# Machine-learning estimates for materials that may not exist (not first-principles results)

Zn5Al2S8 in No. 5, antisite Zn on the Al sublattice (Zn_Al), in the growth that favours it most by ML-r²SCAN+rVV10 with HSE06 band edges (remark: further charges may be stable) → formation energy with Fermi level in mid gap 0.02 eV
Li(110)/Mo-terminated Mo2B(001) (CuAl2 structure) stack by ML-r²SCAN+rVV10 (remark: this method failed a lab check) → work of separation 2.26 J/m²
LuYO3 in No. 62 by ML-GW (G0W0@r²SCAN) → predicted band gap 6.86 eV
β-Al1.5In0.25Ga0.25O3/β-Al0.25In0.25Ga1.5O3 grown on β-Al1.5Ga0.5O3(−201) by an ML model of a dielectric-dependent hybrid with spin–orbit coupling (remark: this method failed a lab check) → hole barrier from the first layer into the second -0.30 eV
a-GaAsSe (atomic ratio Ga:As:Se = 21:46:33) by ML-r²SCAN+rVV10 (remark: a learned potential made the glass) → formation energy -0.22 eV/atom
Ni(111)/B-terminated ZrB2(0001) (aluminium diboride structure) stack by ML-r²SCAN+rVV10 (remark: this method failed a lab check) → work of separation 5.27 J/m²
BaRhAl6 in No. 123 by ML-r2SCAN → plasma frequency 4.76 eV
Ti (titanium) in No. 194, dilute Co dopant by ML-r2SCAN → heat of solution from its element 0.61 eV